Estimates from a network trained on simulations for real and hypothetical materials

the interface between RuAl (110) and Ga2O3 (010) (β-gallia type) was studied in ML-r²SCAN+rVV10 with HSE06 band edges, where its Schottky barrier to the conduction band equals 0.8 eV.